A fitted model's guesses for materials that may not exist (not first-principles results)

| compound | symmetry | method | width of hyperbolic range [eV] |
|---|---|---|---|
| Ru₂Os₄GeSi | P6̄m2 | ML-r²SCAN | 0.000 |
| NbSn₂SbPd₂Au₂ | P1̄ | ML-r²SCAN | 0.000 |
| Co₇Cu₉Ru₃Gd₂ | P6̄ | ML-r²SCAN | 0.000 |
| Y₄SiSSe₂ | P2/m | ML-r²SCAN+rVV10 | 0.000 |
| Ga₄RuY₅ | P4/mmm | ML-r²SCAN | 0.000 |
| ZrNbCAs | P63mc | ML-r²SCAN | 0.000 |
| SnNd₅Te₅ | C2/m | ML-r²SCAN+rVV10 | 0.000 |
| Pd₃Cu₈ | C2/m | ML-r²SCAN | 0.000 |